These notes report only estimates from a machine-learned model of what the named methods would give, not calculations or measurements. Some random noise has been added.

For an aluminum-for-silicon substitution neighboring an yttrium-for-silicon substitution in zinc-blende Si0.5Ge0.5 (F-43m, #216, ordered alloy phase), we find the surrogate HSE06 hybrid DFT Eb (positive = bound) for neutral pair from neutral constituents to be about 0.4 eV.
At the surrogate HSE06 hybrid DFT level, the association energy (neutral pair from neutral constituents, positive means attraction) for the complex formed by Cl at the S position and a native Mo interstitial in 2H-MoS2 is about 0.10 eV.
In this work, the pair binding energy (neutral defects, > 0 is attractive) for the (Bi_Ga + Co_Ga) complex in zinc blende GaSb (F-43m) at the surrogate HSE06 hybrid DFT level is 0.7 eV.
The surrogate r2SCAN meta-GGA functional places the work of separation after relaxation for Sn(100)/KCl(001) with sulfur at a coverage of 1.17 ML between film and substrate (remark: not checked against measurements) at 0.24 J/m^2.
Within the surrogate r2SCAN+rVV10 approximation, the impurity-modified work of separation for the Sb(0001)/B-terminated ScB₂(11-21) interface with 13.4 chlorine atoms per square nanometre (remark: this method has passed no lab check, and failed one on pairs that react) takes the value 0.9 J/m^2.
In the case of aluminum on the Ge sublattice at the boundary between Ge(110) and a film of TiSi (remark: an idealized interface), the energy of segregation (dopant at the optimal interface site minus dopant in the semiconductor) from surrogate r2SCAN meta-GGA is -0.93 eV.
The impurity-modified work of separation that surrogate r2SCAN+rVV10 assigns to Sr(111) on C-terminated WC(0001) with 2.6 atoms of hydrogen per square nanometre trapped beneath the film (remark: this method has passed no lab check, and failed one on pairs that react) is 2.83 J/m^2.
The predicted E_b (neutral defects, positive if bound) for Ru on Si's site next to Ti on Si's site in diamond cubic Si (Fd-3m), using surrogate HSE06 hybrid DFT, is 1.29 eV.
The surrogate r2SCAN meta-GGA value of the segregation energy (final minus initial energy as the dopant leaves the semiconductor interior for the best interface site) for an interface between Bi (arsenic type) and Si(111) containing the zinc interstitial (remark: an idealized interface) is -1.9 eV.
We report the surrogate r2SCAN meta-GGA segregation energy (energy change on moving the dopant from inside the semiconductor to its most stable interface site) for indium on the Si sublattice at an interface site in the TiPt₈/SiGe(110) stack (remark: an idealized interface) as about -1.5 eV.
The surrogate r2SCAN+rVV10 data give the work of separation after relaxation for TiN(001)/tetragonal zirconia-type HfO₂(101) with magnesium impurities at 1.1e15 cm⁻² between film and substrate (remark: this method failed a lab check: a work of adhesion's change between two substrates) as 1.00 J/m^2.
Surrogate HSE06 hybrid DFT predicts the binding energy (positive if they attract) (between neutral defects) for a cobalt–phosphorus defect pair (Co_Al–P_N) in AlN to be 2.6 eV.
This section concerns interstitial zirconium located at the Ge(100)/La₀.₆Al₀.₄O₁.₅ boundary (remark: an idealized interface; a learned potential made the glass), whose interfacial segregation energy in surrogate r2SCAN meta-GGA is -6.54 eV.
